ML estimates.

tetragonal VLaO4 (space group I4_1/amd), Cl_O by ML-DFT-HSE06 (remark: further charges may be stable) -> transition level above valence band (+1/0) 2.94 eV
tetragonal MgGeAs2 (space group I-42d), Mn_Ge by ML-DFT-HSE06 (remark: further charges may be stable) -> transition level above valence band (+1/0) 0.03 eV